Machine-learning estimates, not calculations

formula & functional & remark & work of separation [J/m²] \\
\hline
BaNbO3(111) on top of BaF2(111) & estimated r2SCAN+rVV10 & this method failed a lab check: work of separation & 0.68 \\
cubic TaN(100) on top of SrPd2(110) & estimated r2SCAN+rVV10 & - & 1.95 \\
Pm-3m LaMg(110) on R-3c AlF3(11-20) & estimated r2SCAN+rVV10 & this method failed a lab check: work of separation & 0.92 \\
InPS4(100) on top of La2Si2O7(001) & estimated r2SCAN+rVV10 & - & 1.44 \\
F-43m ScNiSb(110) on F-43m YNiSb(100) & estimated r2SCAN+rVV10 & - & 1.8 \\
Sr2Sn(001) on top of Sr2PdO3(001) & estimated r2SCAN+rVV10 & - & 0.87 \\
layered boron nitride-structured BN(0001) with a NiAl(110) overlayer & estimated r2SCAN+rVV10 & this method failed its lab check & 0.32 \\
Fm-3m BaO(100) on Immm Na2PtO2(011) & estimated r2SCAN+rVV10 & - & 0.54 \\